Estimates for ideal, clean interfaces

When the V (110)/TaNi$_2$ (110) interface is calculated with surrogate r²SCAN+rVV10, the work per unit area to separate the interface into two free surfaces is 4.9 J/m^2.